Properties predicted by machine learning for materials that may not exist (not first-principles results):

ML-r²SCAN run on a-SiO₂/a-HfO₂ heterostructure with a ternary oxide interlayer of 75 cation% Eu and 25 cation% Gd (remark: a learned potential made the glass; this method failed a lab check; the HfO2 is largely crystalline) finished: Vth shift = -0.423 V
ML-r²SCAN+rVV10 run on melt-quenched amorphous La-Ba-Sr-Ge-O (cation ratio La:Ba:Sr:Ge = 36:29:17:18) (remark: a learned potential made the glass) finished: energy of formation ΔEf = -3.09 eV/atom
ML-DD-RSH-CAM run on TaOI2 in C2/m, Sn on O's site (remark: further charges may be stable) finished: trap level Et − Ev (1+/0) = 1.21 eV
ML-r²SCAN+rVV10 run on LiBiH₃Cl homobilayer (remark: this method failed a lab check) finished: work of adhesion = 0.272 J m⁻²
ML-r²SCAN with hybrid band edges run on 4H-SiC/amorphous Nd₀.₇Zr₀.₃O₁.₆₅ interface (remark: a learned potential made the glass; this method failed a lab check; 4f levels left out) finished: electron barrier from 4H-SiC into Nd₀.₇Zr₀.₃O₁.₆₅ = 0.09 eV
an ML model of a dielectric-dependent hybrid + SOC run on β-(AlₓIn₁₋ₓ)₂O₃ (x = 0.75)/β-Al₀.₂₅In₀.₂₅Ga₁.₅O₃ heterostructure on β-Al₀.₇₅Ga₁.₂₅O₃(010) (remark: this method failed a lab check) finished: electron barrier from β-Al₁.₅In₀.₅O₃ into β-Al₀.₂₅In₀.₂₅Ga₁.₅O₃ = -0.81 eV
ML-GGA-PBEsol run on Mn₃Co₃Al₂Te in P4/nmm, no. 129 finished: bulk modulus K = 104 GPa
ML-r²SCAN+rVV10 run on monolayer MoSSe (Se side down) on TiSe2 finished: unrelaxed interfacial cleavage energy = 0.28 J m⁻²
ML-r²SCAN+rVV10 run on Hf (0001) contact to single-layer α-In₂Se₃ (tetrahedral In down) finished: unrelaxed interfacial cleavage energy = 5.55 J m⁻²
ML-r²SCAN+rVV10 on a learned potential's paths run on Bi2Se2S in R-3m, Bi migration by the vacancy mechanism, charge: 3, path: the easiest finished: migration barrier Em = 1.30 eV
ML-r²SCAN run on ordered AgGa₀.₅Al₀.₅ in Imm2, no. 44 (remark: without LO-TO splitting) finished: highest Γ-point phonon frequency = 273 cm-1
ML-r²SCAN with HSE06 band edges run on CaFe₂(CO₃)₄ in P1̄, no. 2, Ba-on-O substitution (remark: further charges may be stable) finished: trap level Et − Ev (1+/0) = 2.87 eV